Output of a DFT surrogate for known or invented materials (not first-principles results)

Ni12Ga3Sn [P4/mmm] by ML-DFT (r2SCAN) -> largest atomic moment 0.4 μB
Ba8CaLi4 [C2/m] by ML-DFT (r2SCAN) -> rms Fermi velocity 2.1 ×10⁵ m/s
Ga2Ge2O7 [C2/c], Bi_{i} by ML-r2SCAN, against HSE06's band edges -> defect's deepest level, from the nearer band edge 1.5 eV
Ba2Ga4InSi3 [P-4m2] by ML-DFT (r2SCAN) -> reflectance (650 nm) 57 %
ZrTi4Ru [C2/m] by ML-DFT (r2SCAN) -> cohesive energy 5.4 eV/atom
BaSrIr4 [Imm2] by ML-DFT (r2SCAN) -> reflectance (450 nm) 55 %
BaPuO5 [P-1] by ML-hybrid DFT (HSE06) -> refractive index 2.0
SrNi2Au3 [Cmcm] by ML-DFT (r2SCAN) -> resistivity times mean free path along worst axis 28 ×10⁻¹⁶ Ω m²
Sr2Ag3Au [Fmmm] by ML-DFT (r2SCAN) -> bulk over shear modulus 2.5
AcOAt [P4/nmm] by ML-r2SCAN shifted to the HSE06 gap with spin–orbit coupling -> birefringence at long wavelengths 0.07
Li6Ir17Ru17 [P-6m2] by ML-DFT (r2SCAN) -> states at Fermi level 0.7 per eV per atom
Ca2Mg4MnNb [C2/m] by ML-DFT (r2SCAN) -> spin polarisation at Fermi level -4 %
Ba7Mg2BAs4N3 [P-6c2] by ML-DFT (r2SCAN) -> vibrational free energy (600 K) -168 meV/atom
MgBr2 (0001) covered by Mo2C (010) by ML-r2SCAN+rVV10 -> shortest distance across 2.9 Å
SnGeSe4 [I-4] by ML-r2SCAN with spin–orbit coupling -> r2SCAN gap with the coupling 1.5 eV
BaCu2Al [Cmcm] by ML-DFT (r2SCAN) -> reflectance (550 nm) 56 %
CsPH4 [Cmcm] by ML-DFT (r2SCAN) -> cohesive energy 2.5 eV/atom
Ba3In(SiO3)F7 [Cmcm], neutral F vacancy, F-rich by ML-DFT (r2SCAN) -> change of net moment 1.0 μB
YRu2O5 [Pnma] by ML-DFT (r2SCAN) -> size of the spin polarisation at Fermi level 1 %
Ag2Al2SeS3 [C2] by ML-DFT (r2SCAN) -> largest shear d 14 pC/N
Cs2Ti5Sn5 [Cmmm] by ML-DFT (r2SCAN) -> transverse sound speed 2.1 km/s
AuHg2InS4 [Pmn21] by ML-HSE06 with spin–orbit coupling -> electron density of states mass 0.07 m_e
LiBeH2O4 [P21/c] by ML-r2SCAN with spin–orbit coupling -> conduction spin splitting coefficient α 0.000 eV Å
AuYSe2 [R-3m] by ML-DFT (r2SCAN) -> vibrational free energy (1000 K) -500 meV/atom